compound & symmetry & system & functional & energy of formation [eV] \\
\hline
MgSe$_5$Zn$_4$ & I$\bar{4}$, No. 82 & neutral vacant Se site (Va$_{\mathrm{Se}}$), Se-rich & ML-r²SCANh & 4.00 \\
Ca$_3$Cu$_3$Te$_8$Y$_8$ & P2/c, No. 13 & neutral vacant Te site (Va$_{\mathrm{Te}}$), Te-rich & ML-r2SCAN & 4.19 \\
HfTaZn$_4$ & F$\bar{4}$3m, No. 216 & neutral vacant Hf site (Va$_{\mathrm{Hf}}$), Hf-rich & ML-r2SCAN & 2.61 \\
Ca$_3$Fe$_2$O$_{12}$SrW$_2$ & P2$_1$/c, No. 14 & neutral vacant Fe site (Va$_{\mathrm{Fe}}$), Fe-rich & ML-r²SCAN+U & 1.08 \\
Li$_3$NbO$_4$ & P2/c, No. 13 & neutral vacant O site (Va$_{\mathrm{O}}$), O-rich & ML-r2SCAN & 6.31 \\
LuYTe3 & R3m & neutral Te vacancy, Te-rich & ML-r²SCAN+D4 & 3.80 \\
Fe$_{11}$Si$_5$ & Pm$\bar{3}$m, No. 221 & neutral vacant Fe site (Va$_{\mathrm{Fe}}$), Fe-rich & ML-r2SCAN & 0.32 \\
Al$_3$Mo$_5$N & P6$_3$/mcm, No. 193 & neutral vacant N site (Va$_{\mathrm{N}}$), N-rich & ML-r2SCAN & 1.46 \\
Nb7Ru6Cu8 & P6/m & neutral Nb vacancy, Nb-rich & ML-r2SCAN & 2.57 \\
LiOs$_2$Se$_6$ & Fd$\bar{3}$m, No. 227 & neutral vacant Se site (Va$_{\mathrm{Se}}$), Se-rich & ML-r2SCAN & 1.86 \\
Mn$_2$N$_3$Sn$_3$V$_2$ & Pnma, No. 62 & neutral vacant N site (Va$_{\mathrm{N}}$), N-rich & ML-r2SCAN & 1.76 \\
Ni$_3$O$_5$Ti & P3, No. 143 & neutral vacant O site (Va$_{\mathrm{O}}$), O-rich & ML-r²SCAN+U & 4.82 \\
CaIrMg$_4$ & Pmma, No. 51 & neutral vacant Ir site (Va$_{\mathrm{Ir}}$), Ir-rich & ML-r2SCAN & 2.16 \\
GaSiTi$_2$ & P6$_3$/mmc, No. 194 & neutral vacant Ti site (Va$_{\mathrm{Ti}}$), Ti-rich & ML-r2SCAN & 3.26 \\
Al$_3$O$_{14}$SbSi$_2$Sr$_3$ & P321, No. 150 & neutral vacant Si site (Va$_{\mathrm{Si}}$), Si-rich & ML-r2SCAN & 13.42 \\
CuNiGeO4 & P4122 & neutral O vacancy, O-rich & ML-r²SCAN+U & 3.46 \\
CaVO2 & Fd-3m & neutral V vacancy, V-rich & ML-r2SCAN & 0.76 \\
Ni$_2$NpP$_2$ & I4/mmm, No. 139 & neutral vacant Np site (Va$_{\mathrm{Np}}$), Np-rich & ML-r2SCAN & 2.84 \\
Ge$_2$Ni$_4$O$_{12}$TeW & Imm2, No. 44 & neutral vacant O site (Va$_{\mathrm{O}}$), O-rich & ML-r2SCAN & 3.04 \\
Ir & Im$\bar{3}$m, No. 229 & neutral single vacancy (Va$_{\mathrm{Ir}}$), Ir-rich & ML-r2SCAN & 1.77 \\
As$_3$Te$_7$ & C2/c, No. 15 & neutral vacant Te site (Va$_{\mathrm{Te}}$), Te-rich & ML-r²SCAN+U & 0.21 \\
Fe$_8$Ga & I4/mmm, No. 139 & neutral vacant Fe site (Va$_{\mathrm{Fe}}$), Fe-rich & ML-PBEsol & 1.53 \\
As$_5$GeMgRuSn$_2$ & P1, No. 1 & neutral vacant Ru site (Va$_{\mathrm{Ru}}$), Ru-rich & ML-r2SCAN & 2.07 \\
CoOs$_2$Re & Pmmn, No. 59 & neutral vacant Re site (Va$_{\mathrm{Re}}$), Re-rich & ML-r2SCAN & 2.96 \\